K₄ZnH₉S₂N₄Cl₃ (P-1) / ML-r²SCAN with spin–orbit coupling / Eg (r2SCAN+SOC) 3.75 eV
BaMg₈Zn₂Co₉Pt (R-3m) / ML-r2SCAN / ρλ along the worst axis 37.2 ×10⁻¹⁶ Ω m²
Rh₂In₃ (Imma) / ML-r2SCAN / lowest of the three principal unscreened plasma energies 3.77 eV
Cs₂KSn₂Sb₃PbBr₁₈ (P312) / ML-r²SCAN+rVV10 shifted to the HSE06 gap / ideal PCE at 0.5 μm absorber thickness (direct transitions only) 5.4 %